Machine-learning estimates, not calculations

formula	symmetry	system	method	result
SiO2	P3221	Pd interstitial in charge state +2, α-quartz	estimated r2SCAN	kinetic barrier to long-range diffusion 0.46 eV
ZnTe	-	Nb_Zn-V_Zn pair, q = -1, zinc-blende	estimated r2SCAN	migration energy 1.53 eV
BN	F-43m	vacancy-assisted Ca on B sites (with V_B) [-4], zinc-blende	ML-predicted r2SCAN	migration energy 3.53 eV
GaSb	-	+2 state of mobile interstitial Mo, zinc-blende	surrogate r2SCAN	migration barrier 1.06 eV
TiN	Fm-3m	vacancy-mediated Bi diffusion, rock-salt, on Ti's site, paired with a vacancy of Ti	estimated r2SCAN	kinetic barrier to long-range diffusion 4.11 eV
zircon, ZrSiO4	-	+2 state of Ag in interstitial configuration	ML-r2SCAN	rate-limiting migration barrier 0.26 eV
Ga2O3	C2/m	Au in interstitial configuration, q = +3, β-phase	estimated r2SCAN	long-range migration barrier 1.07 eV
ZrO2	P42/nmc	As_i, q = +3, tetragonal	surrogate r2SCAN	activation energy for migration 1.91 eV